ML-r²SCAN predicts that YTaCrP₃Ir in No. 65 has a Drude plasma energy ħΩ_p of 2.7 eV. ML-r²SCAN predicts that the Ba-Mg-Pt-Sn compound Ba₂Mg₃Pt₂Sn in No. 8 has a Drude plasma energy ħΩ_p of 3.0 eV. ML-r2SCAN+rVV10 gives Ba₂La₂Sb₃P₃ in No. 225 a Drude plasma energy ħΩ_p of 2.2 eV. ML-r²SCAN predicts that TiPd5Au6 in Cmmm has a Drude plasma energy ħΩ_p of 4.0 eV. ML-r²SCAN predicts that MgNi4Mn in Cmmm has a Drude plasma energy ħΩ_p of 4.9 eV. ML-r²SCAN gives Mg15Ti2O14NF4 in P3m1 a Drude plasma energy ħΩ_p of 1.4 eV. ML-r²SCAN gives the Ga-Os-Ni compound Ga₃Os₂Ni in No. 7 a Drude plasma energy ħΩ_p of 3.4 eV. ML-r²SCAN gives Ni3InGaGe in P-6m2 a Drude plasma energy ħΩ_p of 5.5 eV. ML-r2SCAN, from the Fermi surface predicts that the neodymium manganese silicide NdMnSi in No. 129 has a direction-averaged plasma frequency of 1.3 eV. ML-r²SCAN predicts that Hf₄C₃As in No. 194 has a Drude plasma energy ħΩ_p of 3.9 eV. ML-r²SCAN predicts that HfNi3Pt4 in I4/mmm has a Drude plasma energy ħΩ_p of 3.6 eV. ML-r²SCAN gives V₆Zn₇Ni₄HPd₆ in No. 216 a Drude plasma energy ħΩ_p of 1.9 eV. ML-r²SCAN predicts that Ba₂Cu₄Ge₃Sb in No. 115 has a Drude plasma energy ħΩ_p of 4.4 eV. ML-r²SCAN predicts that Sr2Ir12As7 in P-6 has a Drude plasma energy ħΩ_p of 1.9 eV. ML-r²SCAN predicts that the Pd-Au-In compound Pd₅Au₆In in No. 65 has a Drude plasma energy ħΩ_p of 5.8 eV. ML-r²SCAN predicts that the Co-Zn-In compound CoZn₂In in No. 14 has a Drude plasma energy ħΩ_p of 2.1 eV. ML-r²SCAN gives the Ca-In-Ag-Au compound CaIn₆Ag₆Au₄ in No. 51 a Drude plasma energy ħΩ_p of 5.2 eV. ML-r²SCAN predicts that the titanium aluminum silicide Ti₄AlSi₇ in No. 25 has a Drude plasma energy ħΩ_p of 2.7 eV. ML-r²SCAN gives Ba2Ni2Ga7Ge in I4mm a Drude plasma energy ħΩ_p of 4.0 eV. ML-r²SCAN gives Zr6CaAl in R3 a Drude plasma energy ħΩ_p of 2.3 eV. ML-r²SCAN predicts that Mg₄In₄Ni₁₀RuPt₂ in No. 72 has a Drude plasma energy ħΩ_p of 3.1 eV. ML-r²SCAN predicts that the Y-Rh-Ru compound Y₂RhRu in No. 225 has a Drude plasma energy ħΩ_p of 6.1 eV. ML-r²SCAN predicts that the Y-Sc-Zn compound YScZn₁₀ in No. 47 has a Drude plasma energy ħΩ_p of 4.9 eV. ML-r²SCAN gives the Hf-Mg-Sn-Pd compound Hf₃Mg₃Sn₂Pd₂₄ in No. 123 a Drude plasma energy ħΩ_p of 3.4 eV. an ML model of the bands' velocities (r2SCAN, with PBEsol's spin-orbit correction) predicts that the Ta-Ag compound TaAg in No. 221 has an unscreened plasma frequency ω_p from the r²SCAN functional of 5.6 eV. ML-r2SCAN+rVV10, from the Fermi surface predicts that the thallium gold telluride Tl₄Au₃Te₄ in No. 12 has a direction-averaged plasma frequency of 2.3 eV. ML-r²SCAN predicts that the europium ruthenium silicide EuRu₂Si₂ in No. 139 has a Drude plasma energy ħΩ_p of 3.4 eV. ML-r²SCAN predicts that the Ba-Ca-Au compound BaCaAu in No. 14 has a Drude plasma energy ħΩ_p of 2.1 eV. ML-r²SCAN predicts that the scandium copper silicide Sc₂CuSi₃ in No. 191 has a Drude plasma energy ħΩ_p of 3.5 eV. ML-r²SCAN predicts that the Os-Zn-Al compound Os₂Zn₃Al in No. 15 has a Drude plasma energy ħΩ_p of 3.1 eV. ML-r²SCAN gives the Mg-Hf-Ti compound MgHfTi in No. 129 a Drude plasma energy ħΩ_p of 3.0 eV. ML-r²SCAN gives the In-Ti-Ir compound InTiIr₂ in No. 123 a Drude plasma energy ħΩ_p of 4.8 eV.